Pd2Au5Al (Pbam) by ML-DFT (r2SCAN) → free-carrier plasma energy without interband screening 5.16 eV
Sc$_{15}$Fe$_{3}$CoW (Im-3m) by ML-DFT (r2SCAN) → free-carrier plasma energy without interband screening 1.74 eV
YZr$_{2}$Ni$_{3}$Hg$_{3}$ (Cmcm) by ML-DFT (r2SCAN) → free-carrier plasma energy without interband screening 3.18 eV
Nb$_{3}$TcIr$_{4}$ (P4/mmm) by ML-DFT (r2SCAN) → free-carrier plasma energy without interband screening 6.77 eV
YRhAl$_{3}$ (I4mm) by ML-DFT (r2SCAN) → free-carrier plasma energy without interband screening 5.12 eV
Gd$_{5}$Ge$_{3}$O (P6$_{3}$/mcm) by ML-DFT (r2SCAN) → free-carrier plasma energy without interband screening 1.77 eV
Ba$_{6}$PdNi$_{2}$ (P-31m) by ML-r2SCAN+rVV10 → free-carrier plasma energy without interband screening 2.23 eV
Hf$_{3}$Zr$_{4}$Ti$_{4}$Al$_{3}$Re$_{4}$ (P4/mmm) by ML-DFT (r2SCAN) → free-carrier plasma energy without interband screening 2.69 eV
La$_{3}$Pt$_{2}$Ga$_{9}$ (Immm) by ML-DFT (r2SCAN) → free-carrier plasma energy without interband screening 3.35 eV
Y6Zr15CuSn2Ir8 (C2/m) by ML-DFT (r2SCAN) → free-carrier plasma energy without interband screening 2.10 eV
Cr$_{21}$Fe$_{3}$N$_{8}$O$_{4}$ (P-31m) by ML-DFT (r2SCAN) → free-carrier plasma energy without interband screening 1.56 eV
SrCuIn2Sn (I4mm) by ML-DFT (r2SCAN) → free-carrier plasma energy without interband screening 4.52 eV
Y$_{2}$Pt$_{2}$In (P4/mbm) by ML-DFT (r2SCAN) → free-carrier plasma energy without interband screening 4.22 eV
BaCuIn2Al (I4mm) by ML-DFT (r2SCAN) → free-carrier plasma energy without interband screening 5.42 eV
Nd3Cu2Ag3Sn3Pt4 (P63mc) by ML-DFT (r2SCAN) → free-carrier plasma energy without interband screening 2.98 eV
Zr$_{16}$AlSi$_{7}$ (I422) by ML-DFT (r2SCAN) → free-carrier plasma energy without interband screening 2.26 eV